We used a machine-learned model to estimate what the named method would give for every value below; these are not calculations or measurements. Some random noise has been added.

In the case of the F_i defect held at a vacancy decorated with one As on adjacent substitutional sites in diamond cubic Si, the attachment energy (one extra neutral interstitial joining a neutral cluster, positive if bound) from ML-DFT-HSE06 is 2.7 eV.
With exchange and correlation described by ML-r2SCAN+rVV10, the relaxed separation work (lower of the values for leaving the impurity on the film or on the substrate) for an interface holding 1.0e15 atoms/cm² of N between Sr(111) and W-terminated tungsten carbide-type WC(0001) (remark: this method has passed no lab check, and failed one on pairs that react) is 3.14 J m-2.
Density functional theory with ML-DFT-r2SCAN puts the segregation energy (dopant energy at the best interface site minus that inside the semiconductor) for an interstitial Ag atom at the Ge(110) face beneath a layer of VSi2 (CrSi2 type) (remark: an idealized interface) at -2.4 eV.
The predicted pairwise binding energy for the product of an adsorbed Cr atom falling into a vacant Se site in single-layer MoSe2 (remark: all defects neutral), using ML-DFT-HSE06, is 1.78 eV.
In the ML-DFT-r2SCAN description of Cu(111) on MoSi-terminated A15-type Mo3Si(001) with an amount of Ti equivalent to 2/3 ML between them (remark: not checked against measurements), the relaxed work of separation (impurity left on the energetically preferred surface) is 3.0 J m-2.
Next is zirconium substituting for silicon paired with selenium substituting for germanium in zinc-blende Si$_{0.5}$Ge$_{0.5}$ (ordered alloy), where ML-DFT-HSE06 puts the binding energy (positive if they attract) (between neutral defects) at 1.42 eV.
